Machine-learning estimates, not calculations

Crystal; Method; Work of separation (WoS) [J/m^2]
Pnma TiB(001) on P63/mmc Ru(10-10); ML-r2SCAN+rVV10; 5.4